Estimates, from a fitted model

For each compound: ML-estimated bulk modulus [GPa]; ML-estimated polycrystalline shear modulus [GPa]; ML-estimated enthalpy of formation [eV/at.]; ML-estimated Young's modulus [GPa]
Gd$_3$AlGe$_2$N$_5$, 140, 71, -1.2, 177
Ti$_{0.1}$V$_{0.9}$Fe$_{1.17}$Te$_3$, 37, 19.4, -0.35, 50
Ta$_3$V$_4$, 180, 48.8, -0.07, 130
P$_2$Se$_{2.76}$S$_{0.24}$, 18, 11.4, -0.14, 28.3
Fe$_{0.9}$Sb$_{1.1}$O$_4$, 200, 101, -1.7, 260
LaMn0.92Ga0.08O3, 130, 65, -3.0, 162
LaCd$_3$In$_3$As$_6$, 57, 26.7, -0.40, 67
K2TiMo3O12, 37, 19.6, -2.3, 49.7
Sr$_2$Bi$_2$O$_7$, 120, 61, -1.9, 156
FeH$_4$(FS)$_2$, 25, 14.3, -1.0, 36.1
NaTiGe$_2$O$_6$, 90, 52, -2.4, 133
TiW$_{0.25}$Ru$_{0.75}$Fe, 220, 87, -0.34, 232
Al$_2$GeO$_5$, 160, 92, -2.9, 240
ZnAu$_{0.1}$Cu$_{0.9}$, 120, 41.1, -0.13, 109
Sr$_{13}$Ti$_2$MnI$_{18}$O$_9$, 25, 12.8, -2.3, 32.5
orthorhombic Co$_2$B$_7$ (space group Pbam, No. 55), 240, 167, -0.17, 402
TaTe$_7$Ba$_3$BiS$_3$, 34, 17.2, -1.1, 43.4
KAs$_5$, 16, 10.2, -0.21, 25.6
Ca$_{1.6}$Mn$_{0.002}$Mg$_{0.987}$Fe$_{0.01}$C$_{1.401}$O$_6$, 100, 39.8, -2.6, 101
orthorhombic Pd$_3$C (space group Pnma, No. 62), 180, 45.8, 0.03, 126
CaTi$_3$Ga$_{14}$O$_{28}$, 170, 78, -2.5, 212
Sr0.3Zn0.7GeO3, 110, 38.8, -2.1, 103
V$_{0.06}$Mg$_{0.94}$O, 170, 121, -3.1, 287
Al19.8V2Au0.4 (space group Fd-3m), 100, 49.9, -0.15, 134